Within ML-r²SCAN, CsCd2Zn2P3 in R-3m is found to have a m_h* of 0.5 m₀. Within ML-r²SCAN+rVV10, K6H2Cl3F in C2/m, #12 is found to have a m_h* of 13 m₀. Within ML-r²SCAN, NiIn2GeO6 in Cm, #8 is found to have a m_h* of 5 m₀. Within ML-r²SCAN+rVV10, Ge10H14B8O2 in P-1, #2 is found to have a m_h* of 1.4 m₀. Within ML-r²SCAN+U, Mg2O2F3 in P-1, #2 is found to have a m_h* of 14 m₀. the lithium iron rhodium oxide Li2FeRhO4 in Imma, #74 was studied in ML-r²SCAN, where its m_h* equals 2.8 m₀. the barium lutetium magnesium oxide Ba5Lu8Mg4O21 in I4/m, #87 was studied in ML-r²SCAN, where its m_h* equals 2.2 m₀. Within ML-r²SCAN+rVV10, H12C3Se3O2 in P-1 is found to have a m_h* of 2.6 m₀. Within ML-r²SCAN+rVV10, the silver cadmium gallium sulfide AgCd2GaS4 in P-1, #2 is found to have a m_h* of 1.3 m₀. CsRb7Cd4W2O4F20 in Pm, #6 was studied in ML-r²SCAN+rVV10, where its m_h* equals 2.6 m₀. K3CeSb2O6 in P-3m1, #164 was studied in ML-r²SCAN, where its m_h* equals 26 m₀. the strontium yttrium selenide SrY2Se4 in Cmcm, #63 was studied in ML-r²SCAN+rVV10, where its m_h* equals 0.9 m₀.